Properties predicted by machine learning (not calculations).

With ML-r2SCAN, we obtain for Au4Pb3Pt2In2Ca3 (space group P-4m2, tetragonal) an E_f of -0.59 eV per atom.

Calculations on KNaTl2Cl4 (space group P2/m) with ML-r2SCAN+rVV10 yield a hole eff. mass of 1.18 m_e.

With ML-GW (G₀W₀@HSE06), we obtain for ZrSrNSF (space group Pmmn, orthorhombic) a predicted E_gap of 3.35 eV.

Calculations on Fe0.77Nb0.13W0.1 glass with ML-r2SCAN (remark: a learned potential made the glass; the modulus is about 15% above a fully relaxed glass's) yield an E of 148 GPa.

With ML-HSE06+D3, we obtain for AlScTeSe2 (space group P-3m1, trigonal) an E_f of -1.29 eV per atom.

With ML-r2SCAN, we obtain for the (11-23) face of Mo3TaZr2 (space group R-3m, rhombohedral) a γ_surf of 2.77 J m⁻².

Calculations on N incorporated on the O sublattice (NO) in Li2GeO3 (space group Cmc21, orthorhombic) with ML-HSE06 (remark: further charges may be stable) yield an acceptor level (0/−) above E_v of 2.33 eV.

With ML-r2SCAN, we obtain for In4Al5Hf (space group P4/mmm, tetragonal) a free-carrier plasma frequency of 6.17 eV.

Calculations on YP2Ir9Pt7Rh15 (space group P1, triclinic) with ML-r2SCAN yield a free-carrier plasma frequency of 3.24 eV.

Calculations on Li2Te(110) covered by hexagonal MoTe2(0001), lattice match 4 with ML-r2SCAN+rVV10 with HSE06 band edges yield a VBM of MoTe2 relative to Li2Te of 0.29 eV.

Calculations on double-layer AuSe3 with ML-r2SCAN+rVV10 (remark: this method failed a lab check) yield a separation work of 0.370 J m⁻².

With ML-r2SCAN, we obtain for the Hf3Pb/a-HfO2 interface, with 4.5 O/nm² at the interface (remark: a learned potential made the glass) an unrelaxed work of adhesion of 3.45 J m⁻².

Calculations on vacancy-mediated Rb self-diffusion in ordered Cs2Rb0.5K0.5Sb (space group P-6m2, hexagonal) (ion charge: 2, path: the easiest) with ML-r2SCAN+rVV10 on a learned potential's paths yield a migration energy barrier of 0.63 eV.

Calculations on the PbSe(111)/CuAl2(110) interface with ML-r2SCAN+rVV10 (remark: this method failed a lab check) yield an interface separation energy of 0.84 J m⁻².

Calculations on SrI2 (space group P-3m1, trigonal) with ML-r2SCAN+rVV10 (remark: without LO-TO splitting) yield a maximum zone-center phonon frequency (no LO-TO splitting) of 143 cm⁻¹.

With ML-r2SCAN+rVV10, we obtain for Se0.68Ge0.21S0.11 glass (remark: a learned potential made the glass) a ΔE_form of -0.11 eV per atom.

With ML-r2SCAN+rVV10, we obtain for the (101) face of AlLaO3 (space group Pnma, orthorhombic) a γ_surf of 1.87 J m⁻².

Calculations on Rh5MgY2B2 (space group P4/mbm, tetragonal) with ML-r2SCAN yield a predicted E_gap of 0.00 eV.

With ML-r2SCAN+rVV10, we obtain for Te0.53Si0.38Ge0.09 glass (remark: a learned potential made the glass) an E of 25.1 GPa.

With ML-r2SCAN, we obtain for the (001) face of TaPdBO6 (space group P-1, triclinic) an ionization potential of 7.50 eV.

Calculations on the (021) face of Ga3Fe2Sr (space group Cmcm, orthorhombic) with an ML model of the study of adsorption in HSE06+D4 (starting from r2SCAN's structures) yield an O adsorption energy (HSE06+D4) of -1.34 eV.

Calculations on Nb2HfP (space group Cmcm, orthorhombic) with ML-r2SCAN yield a bulk modulus B_0 of 184 GPa.

Calculations on Ga2Ni9Ca (space group P4/mmm, tetragonal) with ML-r2SCAN yield an E_f of -0.16 eV per atom.

Calculations on the (131) face of NbLaSr2O6 (space group C2/m, monoclinic) (from the bulk band edges) with ML-HSE06 yield an ionization potential of 6.43 eV.